ML-r²SCAN+rVV10 gives monolayer Sb2Te3 on NiSi2(110) an unrelaxed work of separation W_sep of 0.56 J m⁻².

ML-r²SCAN+rVV10 gives the TaC(100)/monolayer Bi2Te3 junction an unrelaxed work of separation W_sep of 0.67 J m⁻².

ML-r²SCAN+rVV10 gives monolayer HfS2 on Mg(10-10) an unrelaxed work of separation W_sep of 0.83 J m⁻².

ML-r²SCAN+rVV10 gives the NbC(100)/monolayer h-BN junction an unrelaxed work of separation W_sep of 0.41 J m⁻².

ML-r²SCAN+rVV10 predicts that monolayer PtSe2 on Td-MoTe2 has an unrelaxed work of separation W_sep of 0.28 J m⁻².

ML-r²SCAN+rVV10 predicts that the Ru(10-10)/monolayer α-In2Se3 (octahedral In down) junction has an unrelaxed work of separation W_sep of 3.99 J m⁻².

ML-r²SCAN+rVV10 gives the Zr(0001)/monolayer arsenene junction an unrelaxed work of separation W_sep of 4.05 J m⁻².

ML-r²SCAN+rVV10 predicts that the graphite/monolayer BiOBr junction has an unrelaxed work of separation W_sep of 0.26 J m⁻².

ML-r²SCAN+rVV10 predicts that monolayer MoSi2N4 on Pd(100) has an unrelaxed work of separation W_sep of 0.70 J m⁻².

ML-r²SCAN+rVV10 gives the RuO2(110)/monolayer BiOCl junction an unrelaxed work of separation W_sep of 0.43 J m⁻².

ML-r²SCAN+rVV10 predicts that the Al(100)/monolayer SnSe junction has an unrelaxed work of separation W_sep of 0.59 J m⁻².

ML-r²SCAN+rVV10 gives the NiTe2/monolayer TiS3 junction an unrelaxed work of separation W_sep of 0.34 J m⁻².

ML-r²SCAN+rVV10 predicts that monolayer MoSSe (S side down) on ZrSiS has an unrelaxed work of separation W_sep of 0.31 J m⁻².

ML-r²SCAN+rVV10 gives the Cd(10-10)/monolayer h-BN junction an unrelaxed work of separation W_sep of 0.31 J m⁻².

ML-r²SCAN+rVV10 gives the Zr(0001)/monolayer PdSe2 junction an unrelaxed work of separation W_sep of 5.59 J m⁻².

ML-r²SCAN+rVV10 gives monolayer InSe on TaN(110) an unrelaxed work of separation W_sep of 4.00 J m⁻².

ML-r²SCAN+rVV10 gives the CuZn(110)/monolayer WSi2N4 junction an unrelaxed work of separation W_sep of 0.36 J m⁻².

ML-r²SCAN+rVV10 gives the Hf(0001)/monolayer HfSe2 junction an unrelaxed work of separation W_sep of 1.97 J m⁻².

ML-r²SCAN+rVV10 predicts that the Ga(010)/monolayer GaTe junction has an unrelaxed work of separation W_sep of 0.41 J m⁻².

ML-r²SCAN+rVV10 gives the ZrC(100)/monolayer SnSe2 junction an unrelaxed work of separation W_sep of 0.89 J m⁻².

ML-r²SCAN+rVV10 gives monolayer PbI2 on NiSi2(111) an unrelaxed work of separation W_sep of 0.24 J m⁻².

ML-r²SCAN+rVV10 predicts that monolayer GaTe on Ru(11-20) has an unrelaxed work of separation W_sep of 2.28 J m⁻².

ML-r²SCAN+rVV10 predicts that the NiTe2/monolayer GaTe junction has an unrelaxed work of separation W_sep of 0.25 J m⁻².

ML-r²SCAN+rVV10 gives monolayer BiOBr on Sb(01-12) an unrelaxed work of separation W_sep of 0.27 J m⁻².

ML-r²SCAN+rVV10 gives monolayer Sb2Te3 on Pd(100) an unrelaxed work of separation W_sep of 2.36 J m⁻².

ML-r²SCAN+rVV10 predicts that the TaN(100)/monolayer GaS junction has an unrelaxed work of separation W_sep of 2.09 J m⁻².

ML-r²SCAN+rVV10 gives the NbSe2/monolayer α-In2Se3 (tetrahedral In down) junction an unrelaxed work of separation W_sep of 0.24 J m⁻².

ML-r²SCAN+rVV10 gives the Ti(100)/monolayer GaTe junction an unrelaxed work of separation W_sep of 3.84 J m⁻².

ML-r²SCAN+rVV10 gives the Pt(100)/monolayer WSi2N4 junction an unrelaxed work of separation W_sep of 0.59 J m⁻².

ML-r²SCAN+rVV10 gives monolayer PbI2 on Sb(01-12) an unrelaxed work of separation W_sep of 0.23 J m⁻².

ML-r²SCAN+rVV10 gives the Cu(110)/monolayer GeS junction an unrelaxed work of separation W_sep of 1.72 J m⁻².

ML-r²SCAN+rVV10 gives the Bi(01-12)/monolayer PtS2 junction an unrelaxed work of separation W_sep of 0.38 J m⁻².